cubic La5Mg5ZnSi4(100) in P-43m was studied in ML-r2SCAN, where its electron work function equals 3.07 eV.

Within ML-r2SCAN, monoclinic Ag2MnTe3(10-1) in P2_1/m is found to have an electron work function of 5.09 eV.

hexagonal CaZnSi(10-10) in P6_3mc was studied in ML-r²SCAN+rVV10, where its electron work function equals 2.39 eV.

orthorhombic ScAuZn3(112) in Imm2 was studied in ML-r2SCAN, where its electron work function equals 4.15 eV.

monoclinic Al2TaAs(11-1) in P2_1/m was studied in ML-r²SCAN+rVV10, where its electron work function equals 4.31 eV.

hexagonal PrPd3Au2(20-21) in P6/mmm was studied in ML-r2SCAN, where its electron work function equals 4.19 eV.

Within ML-r2SCAN, the (70-71) surface of W6Mo in R-3 is found to have an electron work function of 4.37 eV.

Within ML-r2SCAN, trigonal ScHf3N2(10-11) in P-3m1 is found to have an electron work function of 3.44 eV.

Within ML-r2SCAN, the (101) surface of ZrSc2Al10Ir in P21 is found to have an electron work function of 4.17 eV.

rhombohedral MnPtSn(11-20) in R-3c was studied in ML-r2SCAN, where its electron work function equals 4.47 eV.

Within ML-r2SCAN, orthorhombic Sm2ScS(111) in Cmcm is found to have an electron work function of 3.05 eV.

orthorhombic MoAlGe(001) in Cmcm was studied in ML-r2SCAN, where its electron work function equals 4.32 eV.

cubic Sm12Al4IrC3(100) in Pm-3m was studied in ML-r2SCAN, where its electron work function equals 3.00 eV.

Within ML-r2SCAN, the (0001) surface of BiInS2 in P-3m1 is found to have an electron work function of 4.95 eV.

monoclinic molybdenum trisulfide(001) in P2_1/m was studied in ML-r²SCAN+D4, where its electron work function equals 4.83 eV.

Within ML-r2SCAN, rhombohedral HfAl4C4(01-15) in R-3m is found to have an electron work function of 4.27 eV.